Q: What does ML-r2SCAN+U+rVV10 give for Be4Mn4K3I2Cl17 in P21, monoclinic?
A: The hole mass is 10.4 m_e.

Task: estimate the ML-r2SCAN+rVV10 result for GeN2Br2 in Pbca, orthorhombic.
Answer: hole mass 4.8 m_e